These calculated values have been blurred a little, so none is exact

GaN, Li at the Ga position paired with Sc at the Ga position (Li_{Ga}–Sc_{Ga}) | approximate HSE06 | Ec − ε(0/−1) 2.64 eV
tetragonal GeO2, Al at the Ge position paired with Ga at the Ge position (Al_{Ge}–Ga_{Ge}) | approximate HSE06 | Ec − ε(−1/−2) 3.19 eV
3C-SiC, N at the C position paired with the H interstitial (N_{C}–H_{i}) | approximate HSE06 | binding energy of the complex (energy released on pairing) for N_{C}^+1 + H_{i}^-1 → (N_{C}–H_{i})^0 0.22 eV
alpha-Al2O3 [R-3c], Ga on Al's site next to interstitial Cu | approximate HSE06 (remark: the host may rearrange around Ga_Al–Cu_i(-1); the host may rearrange around Cu_i(-1)) | binding energy of the complex (energy released on pairing) for Ga_{Al}^0 + Cu_{i}^-1 → (Ga_{Al}–Cu_{i})^-1 1.64 eV
monoclinic HfO2, In at the Hf position paired with Zr at the Hf position (In_{Hf}–Zr_{Hf}) | approximate HSE06 | Ec − ε(+1/0) 5.27 eV
h-BN, B-on-N antisite paired with Be at the B position (B_{N}–Be_{B}) | approximate HSE06 | ε(−1/−2) − Ev 4.9 eV
Si, vacancy paired with the H interstitial (V_{Si}–H_{i}) | approximate HSE06 | binding energy of the complex (energy released on pairing) for V_{Si}^-1 + H_{i}^+1 → (V_{Si}–H_{i})^0 2.36 eV
cubic diamond (C), substitutional Mg dopant paired with a substitutional S dopant (Mg_{C}–S_{C}) | approximate HSE06 | binding energy of the complex (energy released on pairing) for Mg_{C}^-1 + S_{C}^+1 → (Mg_{C}–S_{C})^0 5.44 eV
InGaZnO4 [P2/m, #10], Hf at the In position paired with a native O interstitial (Hf_{In}–O_{i}), an ordered alloy | approximate HSE06 | binding energy of the complex (energy released on pairing) for Hf_{In}^+1 + O_{i}^-2 → (Hf_{In}–O_{i})^-1 1.08 eV
α-quartz SiO2 [P3221, #154], S at the O position paired with the O vacancy (S_{O}–V_{O}) | approximate HSE06 | binding energy of the complex (energy released on pairing) for S_{O}^0 + V_{O}^0 → (S_{O}–V_{O})^0 0.26 eV
AlN, Li at the Al position paired with S at the N position (Li_{Al}–S_{N}) | approximate HSE06 | binding energy of the complex (energy released on pairing) for EF = Ev + Eg/2 2.14 eV
garnet Y3Al5O12 [Ia-3d, #230], B_{i} migration, triply positive | approximate r²SCAN | three-dimensional migration energy 1.15 eV
cubic ZnS, H interstitial paired with the H interstitial (H_{i}–H_{i}) | approximate HSE06 | binding energy of the complex (energy released on pairing) for p-type limit, EF = Ev -0.7 eV
beta-Ga2O3 [C2/m, #12], N at the O position paired with the Ga vacancy (N_{O}–V_{Ga}) | approximate HSE06 (remark: N_O–v_Ga(-4) may not be converged; N_O–v_Ga can rearrange into a lower defect) | ε(−3/−4) − Ev 3.9 eV
HfZrO4 [Pc, #7], Hf vacancy (V_{Hf}), an ordered alloy | approximate HSE06 (remark: v_Hf(0) can rearrange into a lower defect; the host may rearrange around v_Hf(0); the host may rearrange around v_Hf(-1); v_Hf can rearrange into a lower defect) | ε(0/−1) − Ev 1.4 eV
Si2N2O [Cmc21], F on O's site next to P on Si's site | approximate HSE06 | binding energy of the complex (energy released on pairing) for p-type limit, EF = Ev -1.16 eV